crystal, space group, case, functional, volumetric heat capacity at constant volume [MJ/(m³ K)]
MgFeP2O6, P-1, at 300 K, ML-r2SCAN+U, 2.45
LuHfTaN4, P2_1/c, at 300 K, ML-DFT (r2SCAN), 2.60
Zn2YbBiO6, R-3, at 300 K, ML-DFT (r2SCAN), 2.75
CaBi2O6, P42/mnm, at 300 K, ML-DFT (r2SCAN), 2.36
Li3Nd(BO3)2, P-1, at 300 K, ML-DFT (r2SCAN), 2.66
NaIrF5, Pmn21, at 300 K, ML-DFT (r2SCAN), 2.53
KPdCrO4, Imma, at 300 K, ML-r2SCAN+U, 2.35
GdSiSe3, P2_1/c, at 300 K, ML-DFT (r2SCAN), 1.55
SrCaCoGaO5, C2, at 300 K, ML-r2SCAN+U, 2.59
Bi2Fe2O5, Pnma, at 300 K, ML-r2SCAN+U, 2.43
Sr4HfSn3O12, P-1, at 300 K, ML-DFT (r2SCAN), 2.52
CuAl2Cr3Te8, R3m, at 300 K, ML-DFT (r2SCAN), 1.46
SnAsP, Pbam, at 300 K, ML-r2SCAN+rVV10, 1.52
KGd2AuSe4, Cmcm, at 300 K, ML-r2SCAN+rVV10, 1.51
arsenic trisulfide, R-3m, at 300 K, ML-r2SCAN+rVV10, 1.93
Sr3Sc2O6, R-3c, at 300 K, ML-DFT (r2SCAN), 2.40
Ca5Al5Si2Sn3H5, P-1, at 300 K, ML-DFT (r2SCAN), 1.58
SrNi2V2O8, R-3, at 300 K, ML-DFT (r2SCAN), 2.62
C13H13NO4, P-1, at 300 K, ML-DFT (r2SCAN), 1.80
Ba6Y3AlGa2B6O24, P2_1/c, at 300 K, ML-DFT (r2SCAN), 2.19
CaBiO(PO4), P-1, at 300 K, ML-DFT (r2SCAN), 2.12
Li2HgGa2S5, Cm, at 300 K, ML-DFT (r2SCAN), 1.73
Hf2ZrTe3Os3, F-43m, at 300 K, ML-DFT (r2SCAN), 1.89
Ca5CuSi6O18, P-1, at 300 K, ML-r2SCAN+U, 2.19